Estimated by a model fitted to DFT

formula & method & remark & work of separation [J/m²] \\
\hline
rhombohedral perovskite LaCuO$_{3}$(01$\bar{1}$2) on top of orthorhombic ZrGeTe$_{4}$(010) & estimated r²SCAN+rVV10 & this method failed a lab check: work of separation & 0.95 \\
orthorhombic Ni$_{2}$Si(101) on top of cubic YPt$_{3}$(110) & estimated r²SCAN+rVV10 & - & 4.21 \\
F-43m GaP(111)B on P63mc CdBr2(0001) [4H polytype] & estimated r²SCAN+rVV10 & - & 0.23 \\
orthorhombic CaAg(001) on top of hexagonal ScB$_{2}$(11$\bar{2}$0) & estimated r²SCAN+rVV10 & - & 2.36 \\
cubic CsBr(110) on top of orthorhombic BaCeO$_{3}$(001) & estimated r²SCAN+rVV10 & - & 0.68 \\
tetragonal Sn(110) on top of orthorhombic FeAl$_{6}$(100) & estimated r²SCAN+rVV10 & - & 1.48 \\
tetragonal Ni$_{3}$P(110) on top of cubic antiperovskite Na$_{3}$OCl(110) & estimated r²SCAN+rVV10 & this method failed a lab check: work of separation & 0.87 \\
cubic Laves phase MgCu$_{2}$(100) on top of anti-K2NiF4-type Ca$_{4}$P$_{2}$O(001) & estimated r²SCAN+rVV10 & this method failed a lab check: work of separation & 1.38 \\